Output of a DFT surrogate (not calculations):

## brownmillerite-type Ca2Al2O5, fluorine on the oxygen site (F(O)), in the growth that favours it most
ML-r2SCAN with HSE06 band edges results
remark: further charges may be stable
formation energy (EF = Eg/2): -0.09 eV

## Ni2(SnO4)3 [R-3]
ML-r2SCAN+U results
electron effective mass m*: 8.7 mₑ

## BaMgO2 [P3121], oxygen vacancy (V(O))
ML-DD-RSH-CAM results
remark: further charges may be stable
ε(+/0) − Ev: 4.60 eV

## TaV5Sn2 [P-4m2]
ML-r2SCAN results
compression modulus: 138 GPa

## ScGaS3 [R-3]
ML-HSE06 results
estimated band gap Eg: 2.31 eV

## La2OSe2 [Pnma], chlorine on the oxygen site (Cl(O)), in the growth that favours it most
ML-r2SCAN with HSE06 band edges results
remark: further charges may be stable
formation energy (EF = Eg/2): 0.33 eV

## CaWO4 [I41/a], nitrogen on the oxygen site (N(O))
ML-HSE06 results
remark: further charges may be stable
ε(0/−) − Ev: 2.31 eV

## Mg4ZrN4 [P-1], carbon on the nitrogen site (C(N)), in the growth that favours it most
ML-r2SCAN with HSE06 band edges results
remark: further charges may be stable
formation energy (EF = Eg/2): 1.86 eV

## bilayer FeS
ML-r2SCAN+rVV10 results
remark: this method failed a lab check
energy per unit area required to separate the layers: 0.329 J m-2

## SrRh2P2 [P21/c], neutral strontium vacancy (V(Sr)), Sr-rich
ML-r2SCAN results
E_f: 3.61 eV

## amorphous Al91Zr9 oxide
ML-r2SCAN with HSE06's shift results
remark: a learned potential made the glass; this method failed a lab check
estimated Tauc gap: 5.67 eV

## Pb(111)/MoO2(−101) (tugarinovite structure)
ML-r2SCAN+rVV10 results
remark: this method failed a lab check
reversible work per unit area to separate the interface into two free surfaces: 0.51 J m-2

## In0.1875Ga0.8125As0.0625Sb0.9375/Hg0.125Zn0.875S0.4375Te0.5625 on GaSb(110)
ML-HSE06 with spin–orbit coupling results
remark: this method failed a lab check
valence-band offset (In0.1875Ga0.8125As0.0625Sb0.9375 minus Hg0.125Zn0.875S0.4375Te0.5625): 0.88 eV

## LiGeO3 [Pn-3]
ML-r2SCAN results
compression modulus: 130 GPa

## CaAg4GeB2S8 [I-4], antisite calcium on the germanium sublattice (Ca(Ge))
ML-HSE06 results
remark: further charges may be stable
ε(0/−) − Ev: 0.36 eV

## interface of PbSn0.75Ti0.25O3 with CaSnO3 (substrate: SrZrO3(001))
an ML model of a dielectric-dependent hybrid with spin–orbit coupling results
remark: this method failed a lab check
valence-band offset (PbSn0.75Ti0.25O3 minus CaSnO3): 1.20 eV

## SiBiTe2 [R3m], Si and Bi on each other's sites, charge: 0
ML-r2SCAN+rVV10 results
energy required to interchange two atoms on nearby lattice sites: 0.12 eV

## a-Si-Co-Ge-Ag (29 at.% Co, 22 at.% Ge and 3 at.% Ag, balance Si)
ML-r2SCAN+rVV10 results
remark: a learned potential made the glass
Young's modulus (Y): 120 GPa

## interface of In0.5625Ga0.4375As with Si0.28125Ge0.71875 (substrate: GaAs(110))
ML-HSE06 with spin–orbit coupling results
remark: this method failed a lab check
conduction-band offset (Si0.28125Ge0.71875 minus In0.5625Ga0.4375As): 0.28 eV

## Cs3CeSc3Se8 [R-3m]
ML-HSE06 results
estimated band gap Eg: 1.83 eV

## single-layer PtSe2/Y(10-10)
ML-r2SCAN+rVV10 results
ideal work of separation (unrelaxed): 4.31 J m-2

## ZnRhF6 [R-3]
ML-r2SCAN results
high-frequency dielectric constant ε∞: 3.47

## Ba3Sb2O8 [R3m]
ML-r2SCANh results
high-frequency dielectric constant ε∞: 3.21

## CaMoO4 [I41/a], lithium on the calcium site (Li(Ca))
ML-r2SCAN with HSE06 band edges results
remark: further charges may be stable
ε(0/−) − Ev: 0.97 eV